Estimated by a model fitted to DFT

We ran ML-predicted HSE06 on a defect pair of a fluorine atom occupying a selenium lattice site and a fluorine atom occupying a selenium lattice site in 2H-WSe2 and found that its binding energy (positive if they attract) (F_Se(0) + F_Se(+1) → F_Se–F_Se(+1)) is 0.69 eV. When a defect pair of a manganese atom occupying an aluminum lattice site and an arsenic atom occupying a nitrogen lattice site in 2H-AlN is calculated with estimated HSE06, the binding energy (positive if they attract) (between neutral defects) is 1.03 eV. We ran surrogate HSE06 on interstitial F next to interstitial Li in monoclinic HfO2 [P21/c] and found that its binding energy (positive if they attract) (Fermi level at the conduction band's bottom) is 0.16 eV. When a defect pair of a silicon vacancy defect and a boron atom occupying a silicon lattice site in alpha-quartz SiO2 [P3221, #154] is calculated with surrogate HSE06, the binding energy (positive if they attract) (B_Si(-1) + v_Si(-4) → B_Si–v_Si(-5)) is -2.08 eV. We ran estimated HSE06 on a defect pair of interstitial vanadium and a tin atom occupying a gallium lattice site in β-Ga2O3 and found that its binding energy (positive if they attract) (Fermi level at mid-gap) is -0.83 eV. When a defect pair of interstitial carbon and a zirconium atom occupying an aluminum lattice site in α-Al2O3 [R-3c, #167] is calculated with estimated HSE06, the binding energy (positive if they attract) (Zr_Al(+1) + C_i(0) → Zr_Al–C_i(+1)) is 0.93 eV. We ran ML-HSE06 on a defect pair of a silicon atom occupying a hafnium lattice site and a sulfur atom occupying an oxygen lattice site in ordered Hf0.5Zr0.5O2 [Pc, #7] (ordered alloy structure) and found that its binding energy (positive if they attract) (S_O(0) + Si_Hf(-1) → S_O–Si_Hf(-1)) is 1.11 eV. When a defect pair of a titanium atom occupying a silicon lattice site and an aluminum atom occupying a carbon lattice site in 4H-SiC [P63mc, #186] is calculated with estimated HSE06, the binding energy (positive if they attract) (Al_C(0) + Ti_Si(0) → Al_C–Ti_Si(0)) is 0.6 eV. When interstitial C next to interstitial N in zinc-blende ZnS [F-43m] is calculated with ML-predicted HSE06, the binding energy (positive if they attract) (between neutral defects) is 2.27 eV. We ran surrogate HSE06 on a defect pair of a lutetium atom occupying a silicon lattice site and a hafnium atom occupying a zirconium lattice site in zircon (ZrSiO4) and found that its binding energy (positive if they attract) (Fermi level at mid-gap) is 0.13 eV. We ran surrogate HSE06 on a defect pair of interstitial hydrogen and a germanium atom occupying a boron lattice site in cubic BN and found that its binding energy (positive if they attract) (Ge_B(+1) + H_i(-1) → Ge_B–H_i(0)) is 1.75 eV. When a defect pair of an oxygen vacancy defect and a gallium atom occupying an oxygen lattice site in monoclinic ZrO2 is calculated with ML-estimated HSE06, the binding energy (positive if they attract) (Ga_O(+3) + v_O(+2) → Ga_O–v_O(+5)) is 0.12 eV. When a defect pair of interstitial nitrogen and interstitial fluorine in diamond-cubic Ge [Fd-3m, #227] is calculated with ML-HSE06, the binding energy (positive if they attract) (Fermi level at the conduction band's bottom) is 0.64 eV. When a defect pair of a silicon atom occupying a germanium lattice site and a copper atom occupying a germanium lattice site in α-quartz GeO2 [P3121, #152] is calculated with ML-HSE06, the binding energy (positive if they attract) (Cu_Ge(-1) + Si_Ge(0) → Cu_Ge–Si_Ge(-1)) is 0.34 eV. When a defect pair of a substitutional germanium impurity and a substitutional copper impurity in diamond cubic Si is calculated with ML-predicted HSE06, the binding energy (positive if they attract) (Cu_Si(+1) + Ge_Si(0) → Cu_Si–Ge_Si(+1)) is 0.12 eV. We ran ML-estimated HSE06 on Be on Ca's site next to interstitial Co in CaF2 [Fm-3m] and found that its binding energy (positive if they attract) (Be_Ca(0) + Co_i(+1) → Be_Ca–Co_i(+1)) is 1.07 eV. When Hf on Ga's site next to interstitial H in wurtzite GaN [P63mc] is calculated with estimated HSE06, the binding energy (positive if they attract) (Hf_Ga(+1) + H_i(-1) → Hf_Ga–H_i(0)) is 1.19 eV. When a defect pair of a silicon atom occupying a sulfur lattice site and a carbon atom occupying a sulfur lattice site in tungstenite (WS2) [P63/mmc, #194] is calculated with ML-predicted HSE06, the binding energy (positive if they attract) (C_S(0) + Si_S(0) → C_S–Si_S(0)) is 1.35 eV.